ML estimates for materials that may not exist.

amorphous GaGeSi (atomic ratio Ga:Ge:Si = 18:42:40) by ML-r²SCAN with HSE06's shift (remark: a learned potential made the glass; this method failed a lab check) => estimated optical band gap (Tauc) 0.93 eV
amorphous Sb21Se65S14 by ML-r²SCAN with HSE06's shift (remark: a learned potential made the glass; this method failed a lab check) => estimated optical band gap (Tauc) 1.29 eV
amorphous Hf76Ge19Zr5 oxide by ML-r²SCAN with HSE06's shift (remark: a learned potential made the glass; this method failed a lab check) => estimated optical band gap (Tauc) 5.31 eV
amorphous NbS (atomic ratio Nb:S = 37:63) by ML-r²SCAN with HSE06's shift (remark: a learned potential made the glass; this method failed a lab check) => estimated optical band gap (Tauc) 2.20 eV
amorphous Ta63Si26Al5Zr6 oxide by ML-r²SCAN with HSE06's shift (remark: a learned potential made the glass; this method failed a lab check) => estimated optical band gap (Tauc) 4.89 eV
amorphous Ga29Sb17Te54 by ML-r²SCAN with HSE06's shift (remark: a learned potential made the glass; this method failed a lab check) => estimated optical band gap (Tauc) 0.84 eV
amorphous Te–Zr–O (23.7 at.% Te, 9.7 at.% Zr and 66.7 at.% O) by ML-r²SCAN with HSE06's shift (remark: a learned potential made the glass; this method failed a lab check) => estimated optical band gap (Tauc) 3.71 eV
amorphous Ti–Hf–Zr–Al–O (15 at.% Ti, 7.9 at.% Hf, 6.2 at.% Zr, 5.1 at.% Al and 65.8 at.% O) by ML-r²SCAN with HSE06's shift (remark: a learned potential made the glass; this method failed a lab check) => estimated optical band gap (Tauc) 4.25 eV
amorphous Sr20Si8In8Se64 by ML-r²SCAN with HSE06's shift (remark: a learned potential made the glass; this method failed a lab check) => estimated optical band gap (Tauc) 2.17 eV
amorphous Al–P–O (17.1 at.% Al, 16.4 at.% P and 66.6 at.% O) by ML-r²SCAN with HSE06's shift (remark: a learned potential made the glass; this method failed a lab check) => estimated optical band gap (Tauc) 7.04 eV
amorphous Hf–Y–O (30.8 at.% Hf, 3 at.% Y and 66.2 at.% O) by ML-r²SCAN with HSE06's shift (remark: a learned potential made the glass; this method failed a lab check) => estimated optical band gap (Tauc) 5.47 eV
amorphous GaSiAsTe (atomic ratio Ga:Si:As:Te = 24:29:29:18) by ML-r²SCAN with HSE06's shift (remark: a learned potential made the glass; this method failed a lab check) => estimated optical band gap (Tauc) 0.95 eV
amorphous Hf–Lu–O–N (29.5 at.% Hf, 7.8 at.% Lu, 46.4 at.% O and 16.3 at.% N) by ML-r²SCAN with HSE06's shift (remark: a learned potential made the glass; this method failed a lab check) => estimated optical band gap (Tauc) 3.76 eV
amorphous titania by ML-r²SCAN with HSE06's shift (remark: a learned potential made the glass; this method failed a lab check) => estimated optical band gap (Tauc) 3.97 eV
amorphous Sr–B–P–O (27.3 at.% Sr, 13.2 at.% B, 3.5 at.% P and 55.9 at.% O) by ML-r²SCAN with HSE06's shift (remark: a learned potential made the glass; this method failed a lab check) => estimated optical band gap (Tauc) 5.34 eV
amorphous Si70Sr14Al11B5 oxide by ML-r²SCAN with HSE06's shift (remark: a learned potential made the glass; this method failed a lab check) => estimated optical band gap (Tauc) 6.82 eV
amorphous GaGeTeS (atomic ratio Ga:Ge:Te:S = 26:24:15:35) by ML-r²SCAN with HSE06's shift (remark: a learned potential made the glass; this method failed a lab check) => estimated optical band gap (Tauc) 1.02 eV
amorphous Al63Pd21Hf16 oxide by ML-r²SCAN with HSE06's shift (remark: a learned potential made the glass; this method failed a lab check) => estimated optical band gap (Tauc) 3.98 eV
amorphous Ga30Mo30Lu27Ge13 oxide by ML-r²SCAN with HSE06's shift (remark: a learned potential made the glass; this method failed a lab check) => estimated optical band gap (Tauc) 4.08 eV
amorphous GeAsSe (atomic ratio Ge:As:Se = 23:8:69) by ML-r²SCAN with HSE06's shift (remark: a learned potential made the glass; this method failed a lab check) => estimated optical band gap (Tauc) 1.73 eV
amorphous TiInSbSe (atomic ratio Ti:In:Sb:Se = 30:17:45:8) by ML-r²SCAN with HSE06's shift (remark: a learned potential made the glass; this method failed a lab check) => estimated optical band gap (Tauc) 1.22 eV
amorphous W38Ge33Si29 oxide by ML-r²SCAN with HSE06's shift (remark: a learned potential made the glass; this method failed a lab check) => estimated optical band gap (Tauc) 4.46 eV
amorphous SnPSeS (atomic ratio Sn:P:Se:S = 3:4:75:18) by ML-r²SCAN with HSE06's shift (remark: a learned potential made the glass; this method failed a lab check) => estimated optical band gap (Tauc) 1.52 eV
amorphous Sb32Mg6Ge62 by ML-r²SCAN with HSE06's shift (remark: a learned potential made the glass; this method failed a lab check) => estimated optical band gap (Tauc) 0.29 eV